Output of a DFT surrogate for real and hypothetical materials

## Ca2Fe3H9F4 in P-1
ML-DFT (r2SCAN) results
conduction-band polaron binding energy: 198 meV

## LiBe₂AlS₄ in No. 33
ML-r²SCAN+rVV10 results
estimated E_g^dir: 4.22 eV